Output of a DFT surrogate for possibly hypothetical materials (not simulated directly):

With ML-DFT-r2SCAN, we obtain for the amorphous hafnium silicate–Cr<sub>3</sub>W interface (remark: a learned potential made the glass; this method failed a lab check) an effective work function of 4.2 eV.
With an ML model of a dielectric-dependent hybrid+SOC, we obtain for the NaTa<sub>x</sub>Sb<sub>1−x</sub>O<sub>3</sub> (x = 0.75)/lanthanum gallate heterojunction on BiAlO<sub>3</sub>(001) (remark: this method failed a lab check) an electron barrier from the first layer into the second of 1.3 eV.
With an ML model of a dielectric-dependent hybrid+SOC, we obtain for the Sr<sub>x</sub>Pb<sub>1−x</sub>TiO<sub>3</sub> (x = 0.5)/SrHf<sub>x</sub>Sn<sub>1−x</sub>O<sub>3</sub> (x = 0.5) heterojunction on YLuO<sub>3</sub>(001) (remark: this method failed a lab check) a hole barrier from the first layer into the second of 1.6 eV.
Calculations on the (11-20) face of KIO<sub>3</sub> (potassium iodate) (R3m, no. 160) with ML-r2SCAN+rVV10 yield a surface energy of 0.4 J/m2.
Calculations on LiAc<sub>4</sub>Si<sub>5</sub>Se<sub>2</sub>S<sub>14</sub> (P1, no. 1) with ML-DFT-r2SCAN yield a formation energy of -1.5 eV/atom.
Calculations on a Cr atom occupying an In lattice site in In<sub>2</sub>GaSb<sub>3</sub> (I-4m2, no. 119) with ML-r2SCAN+rVV10 with HSE06 band edges (remark: further charges may be stable) yield a transition level above valence band (0/-1) of 0.2 eV.
Calculations on TeAs (P63/mmc) with ML-DFT-PBEsol yield a resistivity at 300 K of 21 μΩ cm.
With ML-r2SCAN on a learned potential's paths, we obtain for Re vacancy (Vac<sub>Re</sub>) diffusion in MgReO<sub>3</sub> (R3c, no. 161) (ion charge: 2, path: the easiest) a migration barrier of 3.0 eV.
With ML-r2SCAN+rVV10, we obtain for Ti<sub>3</sub>B<sub>4</sub>(001) (Immm) on a barium germanate (001) (P2<sub>1</sub>2<sub>1</sub>2<sub>1</sub>) substrate (remark: this method failed a lab check) a work of separation of 1.1 J/m².
Calculations on BaEr<sub>2</sub>Te<sub>4</sub> (Pnma, no. 62) with ML-r2SCAN+rVV10 (remark: without LO-TO splitting) yield a highest zone-center phonon of 166 cm-1.
With ML-r2SCAN with HSE06 band edges, we obtain for NbC on GaAs(001) (remark: this method failed a lab check) an electron barrier of 0.5 eV.
Calculations on amorphous Si<sub>0.6</sub>Zn<sub>0.21</sub>P<sub>0.19</sub>O<sub>1.89</sub> with ML-r2SCAN+rVV10 (remark: a learned potential made the glass) yield a formation energy of -2.6 eV/atom.
With ML-r2SCAN+rVV10, we obtain for NiZrSe<sub>5</sub> (P-1, no. 2) a plasma frequency of 1.3 eV.
With ML-r2SCAN+rVV10, we obtain for YInTe<sub>3</sub> (P3m1, no. 156) (remark: without LO-TO splitting) a highest zone-center phonon of 206 cm-1.
With ML-DFT-r2SCAN, we obtain for Ge as a dilute alloying solute in bcc chromium a heat of solution from its element of 0.0 eV.
With ML-r2SCAN+rVV10, we obtain for thallium(0001) on a zinc metatitanate (10−14) substrate (remark: this method failed a lab check) a work of separation of 0.5 J/m².
With an ML model of a dielectric-dependent hybrid+SOC, we obtain for the β-Al<sub>1.25</sub>In<sub>0.5</sub>Ga<sub>0.25</sub>O<sub>3</sub>/β-Al<sub>x</sub>In<sub>1−x</sub>GaO<sub>3</sub> (x = 0.75) heterojunction on β-Al<sub>0.75</sub>Ga<sub>1.25</sub>O<sub>3</sub>(−201) (remark: this method failed a lab check) a hole barrier from the first layer into the second of 0.1 eV.
Calculations on Rb<sub>2</sub>TcCl<sub>5</sub>F (P-42m, no. 111) with ML-r2SCAN+rVV10 yield an electron effective mass of 12 m_e.
Calculations on CaZr<sub>2</sub>In<sub>2</sub>Cu<sub>5</sub> (I-42m, no. 121) with ML-DFT-PBEsol yield a shear modulus of 46 GPa.
Calculations on Y<sub>3</sub>ScO<sub>6</sub> (Ia-3, no. 206) with ML-DFT-r2SCAN yield a static dielectric constant of 14.
Calculations on the amorphous alumina–largely disordered AlCu interface with ML-DFT-r2SCAN (remark: a learned potential made the glass; this method failed a lab check) yield an effective work function of 3.8 eV.
With ML-DFT-r2SCAN, we obtain for aluminum nitride (10-10) covered by Pt<sub>2</sub>Ga<sub>3</sub> an interface energy of 1.9 J/m².
Calculations on Ca<sub>2</sub>FeRuGa<sub>2</sub> (P-4m2, no. 115) with ML-r2SCAN+rVV10 yield a formation energy of -0.3 eV/atom.
With ML-r2SCAN+rVV10 with HSE06 band edges, we obtain for platinum(001) on an YLF(112) substrate an electron barrier of 5.1 eV.